Machine-learning estimates, not calculations

| Compound | Space group | Case | Functional | Remark | Transition level above valence band (+1/0) [eV] |
|---|---|---|---|---|---|
| monoclinic HfO2 | P21/c | interstitial Mn atom with the Zr-on-Hf substitution as its nearest neighbour | ML-estimated HSE06 | shallow levels aren't counted | 3.41 |